Machine-learning estimates, not calculations

{"formula": "Li(110) coating on AlN(10−10)", "xc": "ML-estimated r2SCAN+rVV10", "remark": "this method failed its lab check", "interfacial work of separation [J/m2]": 1.6}
{"formula": "LaScO₃(001) covered by Pt₅Se₄(001)", "xc": "ML-estimated r2SCAN+rVV10", "remark": "this method failed a lab check: work of separation", "interfacial work of separation [J/m2]": 0.9}
{"formula": "PbI₂(0001) covered by Sb₂Se₃(100)", "xc": "ML-estimated r2SCAN+rVV10", "interfacial work of separation [J/m2]": 0.2}
{"formula": "Ce(001) coating on B-terminated HfB₂(0001)", "xc": "ML-estimated r2SCAN+rVV10", "remark": "this method has passed no lab check, and failed one on pairs that react", "interfacial work of separation [J/m2]": 5.1}
{"formula": "Fm-3m Cs2GeF6(111) on P-31m PbSb2O6(11-20)", "xc": "ML-estimated r2SCAN+rVV10", "interfacial work of separation [J/m2]": 0.2}
{"formula": "P63/mmc Mg(0001) on Ima2 Ca2Al2O5(110)", "xc": "ML-estimated r2SCAN+rVV10", "remark": "this method failed a lab check: work of separation", "interfacial work of separation [J/m2]": 1.2}
{"formula": "Nb₂C(201) covered by Fe(110)", "xc": "ML-estimated r2SCAN+rVV10", "interfacial work of separation [J/m2]": 4.3}
{"formula": "NdPt₂(110) covered by ZrTe₃(10-1)", "xc": "ML-estimated r2SCAN+rVV10", "interfacial work of separation [J/m2]": 1.9}
{"formula": "NdS₂(010) covered by Co₂FeAl(100)", "xc": "ML-estimated r2SCAN+rVV10", "remark": "this method failed a lab check: work of separation", "interfacial work of separation [J/m2]": 2.1}
{"formula": "P63/mmc Be(0001) on R-3 Pd20Te7(11-20)", "xc": "ML-estimated r2SCAN+rVV10", "interfacial work of separation [J/m2]": 2.7}
{"formula": "Pd₂B(101) covered by Zr₂InN(0001)", "xc": "ML-estimated r2SCAN+rVV10", "interfacial work of separation [J/m2]": 4.5}
{"formula": "RuAl(110) coating on β-silicon nitride-structured Si₃N₄(0001)", "xc": "ML-estimated r2SCAN+rVV10", "remark": "this method failed its lab check", "interfacial work of separation [J/m2]": 2.5}
{"formula": "Au(111) covered by Ti₃Ge(101)", "xc": "ML-estimated r2SCAN+rVV10", "interfacial work of separation [J/m2]": 3.4}
{"formula": "K₂Se(110) covered by FeSi(110)", "xc": "ML-estimated r2SCAN+rVV10", "interfacial work of separation [J/m2]": 0.9}
{"formula": "YCuS₂(100) covered by NiSb(10-11)", "xc": "ML-estimated r2SCAN+rVV10", "remark": "this method failed a lab check: work of separation", "interfacial work of separation [J/m2]": 1.2}
{"formula": "AlN(10-10) covered by PdHg(101)", "xc": "ML-estimated r2SCAN+rVV10", "remark": "this method failed a lab check: work of separation", "interfacial work of separation [J/m2]": 1.8}
{"formula": "SrAs(10-10) covered by BaPdS₂(110)", "xc": "ML-estimated r2SCAN+rVV10", "interfacial work of separation [J/m2]": 0.7}
{"formula": "TbNiSb(110) covered by Ba₃V₂O₈(01-12)", "xc": "ML-estimated r2SCAN+rVV10", "interfacial work of separation [J/m2]": 0.9}
{"formula": "fcc Co(100) covered by YIr₂(111)", "xc": "ML-estimated r2SCAN+rVV10", "interfacial work of separation [J/m2]": 3.5}
{"formula": "V₈N(110) covered by CoAl(110)", "xc": "ML-estimated r2SCAN+rVV10", "interfacial work of separation [J/m2]": 4.1}
{"formula": "P4/mmm BaNb4O6(100) on P63/mmc PtSn(10-10)", "xc": "ML-estimated r2SCAN+rVV10", "interfacial work of separation [J/m2]": 2.2}
{"formula": "Mg₃P₂O₈(011) covered by AlGaN₂(100) [wurtzite (11-20)]", "xc": "ML-estimated r2SCAN+rVV10", "interfacial work of separation [J/m2]": 1}
{"formula": "SiGe(110) covered by TlInSe₂(110)", "xc": "ML-estimated r2SCAN+rVV10", "interfacial work of separation [J/m2]": 1.4}
{"formula": "Ga(010) coating on LiYF₄(112)", "xc": "ML-estimated r2SCAN+rVV10", "remark": "this method failed a lab check: a work of adhesion's change between two substrates", "interfacial work of separation [J/m2]": 0.3}